Learned estimates of DFT results for real and hypothetical materials (not simulated directly).

According to ML-DFT (r2SCAN), a Vac_O (q = 0) center in SrAl2Si6O16 (space group P1, no. 1) has a change of the net moment by a vacancy of -0.002 μB.
At the ML-DFT (r2SCAN) level, a Vac_Mo (q = 0) center in Se4MoAg (space group Pmm2, no. 25) shows a change of the net moment by a vacancy of -0.005 μB.
At the ML-DFT (r2SCAN) level, a Vac_Al (q = 0) center in gallium aluminum oxide (Ga5Al15O26) (space group R-3m, no. 166) shows a change of the net moment by a vacancy of 0.362 μB.
According to ML-HSE06+D3, a neutral O vacancy in As2O3 (space group P21) has a change of the net moment by a vacancy of 0.001 μB.